Approximate values from a learned model (not simulated directly)

When MgGe(ScO3)2 (space group Cc) is calculated with ML-r2SCAN + spin-orbit coupling, the r2SCAN gap with the coupling is 4.5 eV.

When MgCd$_7$Sb$_{28}$P$_4$ (space group C2/c) is calculated with ML-r2SCAN + spin-orbit coupling, the r2SCAN gap with the coupling is 0.3 eV.

We ran ML-r2SCAN + spin-orbit coupling on Ag2OsO2F4 (space group C2/m) and found that its r2SCAN gap with the coupling is 1.0 eV.

When Ba2CaGe3O9 (space group Fmm2) is calculated with ML-r2SCAN + spin-orbit coupling, the r2SCAN gap with the coupling is 4.2 eV.

When Fr2NaIn8Cl15 (space group Fm-3m) is calculated with ML-r2SCAN + spin-orbit coupling, the r2SCAN gap with the coupling is 2.6 eV.

When Pr$_2$IrW$_2$O$_{11}$ (space group P6$_3$22) is calculated with ML-r2SCAN + spin-orbit coupling (remark: 4f levels left out), the r2SCAN gap with the coupling is 0.4 eV.

We ran ML-r2SCAN + spin-orbit coupling on CsK$_2$CdH$_5$ (space group I4/mcm) and found that its r2SCAN gap with the coupling is 3.4 eV.

We ran ML-r2SCAN + spin-orbit coupling on Ag$_4$TeSe$_2$ (space group P1) and found that its r2SCAN gap with the coupling is 0.2 eV.

We ran ML-r2SCAN + spin-orbit coupling on Rb$_4$Bi$_2$Se$_5$ (space group Cm) and found that its r2SCAN gap with the coupling is 1.4 eV.

We ran ML-r2SCAN + spin-orbit coupling on C$_6$H$_6$MgN$_4$ (space group Fmm2) and found that its r2SCAN gap with the coupling is 4.3 eV.

We ran ML-r2SCAN + spin-orbit coupling on C$_6$Ag$_{10}$N$_8$O$_8$Zn$_3$ (space group P2$_1$/c) and found that its r2SCAN gap with the coupling is 1.9 eV.

When Ba$_2$PbTe$_3$ (space group Immm) is calculated with ML-r2SCAN + spin-orbit coupling, the r2SCAN gap with the coupling is 1.5 eV.

When C16H14As4O4 (space group P-1) is calculated with ML-r2SCAN + spin-orbit coupling, the r2SCAN gap with the coupling is 2.9 eV.

We ran ML-r2SCAN + spin-orbit coupling on LiGaCr$_2$O$_8$ (space group C2/m) and found that its r2SCAN gap with the coupling is 2.4 eV.

We ran ML-r2SCAN + spin-orbit coupling on Rb2HfBr6 (space group R-3) and found that its r2SCAN gap with the coupling is 3.5 eV.

We ran ML-r2SCAN + spin-orbit coupling on K$_3$Bi$_2$ScS$_6$ (space group P$\bar{3}$m1) and found that its r2SCAN gap with the coupling is 1.5 eV.

When RbV$_3$O$_8$ (space group P$\bar{3}$) is calculated with ML-r2SCAN + spin-orbit coupling, the r2SCAN gap with the coupling is 2.2 eV.

We ran ML-r2SCAN + spin-orbit coupling on Rb$_2$P$_2$Se$_3$S (space group P1) and found that its r2SCAN gap with the coupling is 2.1 eV.

When Dy3AlO6 (space group I4/m) is calculated with ML-r2SCAN + spin-orbit coupling (remark: 4f levels left out), the r2SCAN gap with the coupling is 4.8 eV.

When Pb$_2$CdS$_3$ (space group P3m1) is calculated with ML-r2SCAN + spin-orbit coupling, the r2SCAN gap with the coupling is 0.7 eV.

When Na$_4$CuF$_5$ (space group R3m) is calculated with ML-r2SCAN + spin-orbit coupling, the r2SCAN gap with the coupling is 1.3 eV.

When Al$_3$PS$_3$ (space group Pmn2$_1$) is calculated with ML-r2SCAN + spin-orbit coupling, the r2SCAN gap with the coupling is 2.4 eV.

We ran ML-r2SCAN + spin-orbit coupling on Na$_3$SrPaBeF$_{12}$ (space group I4/mmm) and found that its r2SCAN gap with the coupling is 4.6 eV.

When Mn$_3$VF$_8$ (space group P4/ncc) is calculated with ML-r2SCAN + spin-orbit coupling, the r2SCAN gap with the coupling is 1.5 eV.